Rough figures, taken from calculations and perturbed at random.

If you need the valence-band offset (PtTe₂ minus MoSi₂N₄) for a MoSi₂N₄/PtTe₂ heterobilayer (remark: this method failed a lab check: barrier for holes), approximate r2SCAN+rVV10 with HSE06 band edges gives about 1.56 eV.
The table lists the approximate hybrid DFT (HSE06) E_bind for neutral defects (positive = bound) for As on Si's site next to Hf on Si's site in alpha-quartz SiO2 (P3221) as 0.6 eV.
Going by approximate PBE0, the triple donor level (+3/+2) above Ev for a Si-on-Sc substitution paired with a Si-on-Sc substitution in cubic scandium sesquioxide should be about 0.79 eV.
For a system consisting of Mo diffusing interstitially in rutile germanium(IV) oxide (q=+5, unpaired electrons: 1) (remark: r2SCAN's barrier changed by +0.49 eV from the smaller supercell to the larger, so it may not be converged in the cell's size), the approximate DFT (r2SCAN) migration barrier Em in the [0 1 0] direction is about 3.09 eV.
